Properties predicted by machine learning for known or invented materials (not first-principles results):

| Crystal | Symmetry | Theory | Result |
|---|---|---|---|
| AgUWO6 | Imma, #74 | ML-r2SCAN+U shifted to the HSE06 gap | threshold energy for direct absorption of 10 per micrometer 3.81 eV |
| VCo3Si2 | P6/mmm | ML-DFT (r2SCAN) | energy change from FM to the most stable non-FM ordering -13 meV per magnetic atom |
| BiYS2 | P3m1, #156 | ML-r2SCAN+rVV10 | reflectance at a wavelength of 450 nm 33.8 % |
| CsCoP2O7 | P2_1/c, #14 | ML-r2SCAN+U | Young's modulus 84 GPa |
| HfTi2Pd4Sb4 | I-42m, #121 | ML-DFT (r2SCAN) | total infrared intensity 2024 km/mol |
| Pm-3m LaMg(100) on Fddd TaSb2(111) | - | ML-r2SCAN+rVV10 | shortest interatomic distance across the interface 2.95 Å |
| CsGdO2 | P6_3/mmc, #194 | ML-r2SCAN+rVV10 shifted to the HSE06 gap | ordinary index no at 589 nm (E ⊥ c) 2.01 |
| Li5Hf2AlS8 | Imma, #74 | ML-hybrid DFT (HSE06) | clamped-ion polarisability 40.1 Å³ per formula unit |
| MgZnMnO4 | Imma, #74 | ML-hybrid DFT (HSE06) | estimated Eg^dir 3.33 eV |
| LaCoAs2 | P4/nmm, #129 | ML-DFT (r2SCAN) | ρλ 18.3 ×10⁻¹⁶ Ω m² |
| Tl2Ag2GeSe4 | P21/c | ML-r2SCAN+rVV10 and r2SCAN | total infrared intensity 1356 km/mol |
| L21 Co2ZrAl | - | ML-DFT (r2SCAN) | Debye temperature θD 513 K |